Machine-learning estimates, not calculations

{"formula": "2H-WSe2", "sg": "P63/mmc", "case": "Zn_W-Be_i pair", "xc": "ML-HSE06", "remark": "shallow levels aren't counted", "transition level above valence band (0/-2) [eV]": 0.78}
{"formula": "monoclinic HfO2", "case": "single Hf vacancy and the V_Hf defect on neighbouring sites", "xc": "ML-predicted HSE06", "remark": "shallow levels aren't counted", "transition level above valence band (0/-2) [eV]": 1.73}
{"formula": "SnO", "sg": "P4/nmm", "case": "interstitial Ag diffusion, tetragonal, charge +2", "xc": "ML-estimated r2SCAN", "activation energy for migration [eV]": 0.55}
{"formula": "sphalerite ZnSe", "case": "1NN complex of Sb substituting for Zn with substitutional Si on the Zn site", "xc": "surrogate HSE06", "binding energy (positive if they attract) (between neutral defects) [eV]": 0.61}
{"formula": "InGaAs2", "case": "+1 state of the Ru interstitial, ordered zinc-blende", "xc": "ML-r2SCAN", "kinetic barrier to long-range diffusion [eV]": 0.54}
{"formula": "SiC", "sg": "F-43m", "case": "vacancy-mediated sulfur diffusion, 3C, on Si's site, paired with a vacancy of Si, charge +2", "xc": "ML-predicted r2SCAN", "migration barrier [eV]": 5.62}
{"formula": "β-Si3N4", "case": "C on the Si sublattice and the Ba_Si substitutional defect side by side", "xc": "estimated HSE06", "binding energy, neutral complex from neutral partners [eV]": 2.15}
{"formula": "diamond", "case": "substitutional Cu on the C sublattice diffusing with a C vacancy [0]", "xc": "estimated r2SCAN", "migration barrier [eV]": 7.24}
{"formula": "rutile TiO2", "case": "substitutional Zr on the Ti site paired with N at an interstitial site at nearest-neighbour distance", "xc": "ML-estimated HSE06", "remark": "shallow levels aren't counted", "transition level above valence band (+4/+3) [eV]": 0.44}
{"formula": "cubic GaP", "case": "complex of fluorine in place of one phosphorus atom and substitutional iron on the gallium sublattice", "xc": "ML-estimated HSE06", "remark": "shallow levels aren't counted", "transition level above valence band (+1/0) [eV]": 1.39}
{"formula": "La2O3", "case": "+2 state of Sn_i, hexagonal", "xc": "ML-predicted r2SCAN", "hopping barrier for long-range diffusion [eV]": 1.44}
{"formula": "rock-salt MgO", "case": "F_O-P_O complex", "xc": "ML-HSE06", "remark": "shallow levels aren't counted", "position of the +2/+1 level above the VBM [eV]": 1.88}
{"formula": "AlAs", "case": "+3 state of the F_As-V_As pair, zinc-blende", "xc": "ML-r2SCAN", "activation energy for migration [eV]": 2.34}
{"formula": "YOF", "sg": "R-3m", "case": "vacancy-mediated P diffusion, rhombohedral, on Y's site, paired with a vacancy of Y, charge -1", "xc": "ML-estimated HSE06", "migration barrier [eV]": 3.12}
{"formula": "rhombohedral LaAlO3", "case": "H_i defect with one Ti atom in place of a host La atom as its nearest neighbour", "xc": "estimated HSE06", "binding energy of the -1 complex [eV]": 0.98}
{"formula": "crystalline InGaZnO4, with Ga and Zn ordered in rows", "case": "Be at a Zn site paired with Na substituting for Ga", "xc": "ML-HSE06", "binding energy (positive if they attract) (between neutral defects) [eV]": 0.66}